Approximate values from a learned model:

We ran ML-r2SCAN+rVV10 on a (401)-oriented monoclinic CaYAgS3 surface (C2/m) (from the bulk band edges) and found that its ionization energy is 4.70 eV. When In0.9375Ga0.0625As0.75P0.25/In0.0625Al0.9375As on GaSb(001) is calculated with ML-HSE06 + spin-orbit coupling (remark: this method failed a lab check), the valence band step from In0.0625Al0.9375As to In0.9375Ga0.0625As0.75P0.25 is 0.12 eV. When P21/c MoO2(10-1) on Imma Cd2SnO4(001) [spinel (100)] is calculated with ML-r2SCAN+rVV10 with HSE06 band edges (remark: this method failed a lab check), the φBn is -0.35 eV. We ran ML-r²SCAN on a (10-1)-oriented monoclinic HfTi2O6 surface (C2/m) and found that its surface formation energy is 0.96 J/m². We ran ML-r²SCAN on HfTlSi3As2P5 (P-1) (temperature: 300) and found that its isotopically pure average lattice thermal conductivity at 300 K (r2SCAN, BTE) is 1.93 W m-1 K-1. When a film of TaMoN on CdZnTe2 (110) is calculated with ML-r²SCAN, the interfacial energy γ is 0.48 J/m². We ran ML-r²SCAN on hexagonal Ca3YGa2Ge4 (P6_3mc) and found that its rigidity modulus is 37.8 GPa. When GaS monolayer in contact with Mg (0001) is calculated with ML-r2SCAN+rVV10 with HSE06 band edges (remark: this method failed a lab check), the φBn is 0.44 eV.